BeRe on amorphous ZrO2 was studied in ML-r2SCAN (remark: a learned potential made the glass; this method failed a lab check), where its effective work function equals 3.94 eV.